{"compound": "a-Si0.03As0.29Se0.68", "method": "an ML model of a learned potential", "mass density [g/cm3]": 4.12}
{"compound": "copper niobium sulfide Cu3NbS4", "space_group": "#215", "system": "niobium on the copper site", "method": "ML-DD-RSH-CAM", "remark": "further charges may be stable", "trap level Et − Ev (−/0) [eV]": 2.61}
{"compound": "Al0.0625Ga0.9375As0.5P0.5/Ge heterojunction, pseudomorphic on Ge(110)", "method": "ML-HSE06 + spin-orbit coupling", "remark": "this method failed a lab check", "conduction-band offset (second layer minus the first layer) [eV]": -0.21}
{"compound": "Be4ZnPoTe4", "space_group": "#160", "system": "silver in an interstitial position", "method": "an ML model of the study of a defect (r²SCAN, against HSE06's band edges)", "remark": "further charges may be stable", "defect formation enthalpy at mid-gap EF under the growth conditions most favourable to the defect [eV]": 2.19}
{"compound": "Mn3Tl3Zn3Sn3Se4S8", "space_group": "F222", "method": "ML-r²SCAN+rVV10", "elastic shear modulus [GPa]": 17.2}
{"compound": "Sr4Ca5SnS10", "space_group": "I4/m", "method": "ML-r²SCAN+rVV10", "estimated band gap [eV]": 2.10}
{"compound": "lanthanum zinc phosphide LaZn3P3", "space_group": "#194", "system": "(11-20) face", "method": "ML-DFT-r2SCAN", "surface energy σ [J/m^2]": 0.75}
{"compound": "NiAl(110) on Ta2O5(111) (B-type pentoxide structure)", "method": "ML-r²SCAN+rVV10", "remark": "this method failed a lab check", "separation work [J/m^2]": 0.91}